# Learned estimates of DFT results for materials that may not exist (not first-principles results)

| crystal | space group | functional | remark | result |
|---|---|---|---|---|
| Y<sub>3</sub>CuSiSe<sub>7</sub> | P6<sub>3</sub> | ML-r2SCAN+rVV10 | - | isotopically pure average lattice thermal conductivity at room temperature (r2SCAN, BTE) 1.49 W/mK |
| C<sub>14</sub>H<sub>10</sub>ClP | P2<sub>1</sub> | ML-DFT-r2SCAN | - | high-frequency dielectric constant ε<sub>∞</sub> (r2SCAN) 3.14 |
| Fm-3m HoTe(100) on C2/m SrBi2O4(100), fit 2 | - | ML-r2SCAN+rVV10 | this method failed a lab check | separation work 0.61 J m-2 |
| a-S<sub>51</sub>Si<sub>22</sub>Ge<sub>17</sub>Te<sub>10</sub> | - | ML-DFT-HSE06 | a learned potential made the glass | predicted band gap (tail states excluded) 2.61 eV |